# ML estimates

Crystal, Space group, Method, Elastic constant C13 [GPa]
Ba3Sr2Au2, C2/m, ML-r2SCAN, 11
Pb2CeSbO6, C2/m, ML-r²SCAN+U, 97
V4MoRu3, #47, ML-r2SCAN, 176
Y6AuTe5, #12, ML-r²SCAN+rVV10, 45
Ba3Al2O5Cl2, P212121, ML-r2SCAN, 42
TiMoZn, #11, ML-r2SCAN, 98
V11Mo, #71, ML-r2SCAN, 134
Ti10Al2Re7Tc, #123, ML-r2SCAN, 140
CaSc2NiO6, #146, ML-r²SCAN+U and HSE06, 112
Ga4Sn4Ir4Se7S, R3m, ML-r2SCAN, 51
lanthanum diphosphide, #9, ML-r2SCAN, 43
Ta2Co3Be, P63/mmc, ML-r2SCAN, 138
KNdSe2, #166, ML-r²SCAN+rVV10, 23
RbCo2Se2, #139, ML-r2SCAN, 25
Sc4CON2, I4/mmm, ML-r2SCAN, 86
Ta5VMn4, #123, ML-r2SCAN, 137
NdPuGa2SiNi2, #13, ML-r2SCAN, 70
Sm4CuO2, #63, ML-r2SCAN, 61
La8PTe4S3, #166, ML-r²SCAN+rVV10, 54
AgCoTe2, #160, ML-r²SCAN+rVV10, 48
Ta14TiSb3, #11, ML-r2SCAN, 131
SrMgAu11, #12, ML-r2SCAN, 96
RbLuGeS3, P-1, ML-r²SCAN+rVV10, 15
YFe2Sn3Pt12Rh3, Amm2, ML-r2SCAN, 158